A fitted model's guesses for real and hypothetical materials (not first-principles results):

When the AmCa5F5O7W(2-10) surface [P1] is calculated with ML-r2SCAN+rVV10, the surface energy per unit area is 0.91 J/m^2.

We ran ML-r2SCAN+U on BiInO5Sr2 [Imma] and found that its CBM effective mass is 0.56 mₑ.

We ran ML-r2SCAN+rVV10 with HSE06 band edges on Ni(111) on top of NaCl(100) (remark: this method failed a lab check) and found that its electron injection barrier is 2.37 eV.

When CuAu(101) on a BaWO4(101) substrate is calculated with ML-r2SCAN+rVV10 with HSE06 band edges, the electron injection barrier is 3.13 eV.